Surrogate-model predictions

h-boron nitride, (Co_i–Si_B) defect complex; estimated HSE (remark: shallow levels aren't counted); charge-state transition level (+1/0) under the CBM: 2.67 eV
gallium(III) nitride (GaN), (Cu_i–C_Ga) defect complex; estimated HSE (remark: shallow levels aren't counted); charge-state transition level (+2/0) under the CBM: 1.07 eV
beta-Si3N4 (P63/m), Ge on Si's site next to interstitial Be; surrogate HSE (remark: shallow levels aren't counted); charge-state transition level (+2/0) under the CBM: 3.13 eV
InGaZnO4 (P2/m), Ag on In's site next to Zn on Ga's site, an ordered alloy; surrogate HSE (remark: shallow levels aren't counted); charge-state transition level (−2/−3) under the CBM: 1.15 eV
monoclinic hafnia (P21/c), (V_O–P_Hf) defect complex; ML-predicted HSE (remark: shallow levels aren't counted); charge-state transition level (−4/−5) under the CBM: 0.16 eV